Machine-learning estimates, not calculations

With ML-predicted HSE06, we obtain for Ti at a site normally held by Ga and the Te_O substitutional defect side by side in β-Ga2O3 a binding energy (positive if they attract) (Te_O(+2) + Ti_Ga(+1) → Te_O–Ti_Ga(+3)) of -0.57 eV. Calculations on the Pd_Ge-Zn_Ge pair in germanium with ML-predicted HSE06 (remark: shallow levels aren't counted) yield a 0/-1 charge-state transition energy above the VBM of 0.16 eV. With ML-HSE06, we obtain for Mo occupying one Si site with Zr substituting for Si as its nearest neighbour in sinoite (Si2N2O) a neutral-state association energy of 0.3 eV. Calculations on a complex of a tungsten atom occupying a hafnium site and an extra, interstitial carbon atom in monoclinic HfO2 in P21/c with surrogate HSE06 yield an association energy for W_Hf(0) + C_i(-1) → W_Hf–C_i(-1) of 1.44 eV.